Mg6In5Sn (space group P212121, #19) by ML-r²SCAN+rVV10 -> estimated band gap 0.00 eV